| formula | symmetry | functional | remark | result |
|---|---|---|---|---|
| Al₂Bi₂NaO₈Tl | P2₁, No. 4 | ML-r²SCAN+rVV10, without spin-orbit coupling, averaged at 300 K, over all directions | - | ⟨mh*⟩ 4.2 m_e |
| Sb(0001) on TiSi-ended Ti₅Si₃(101̄1) | - | ML-r²SCAN+rVV10 | this method failed a lab check | work of separation 1.64 J m⁻² |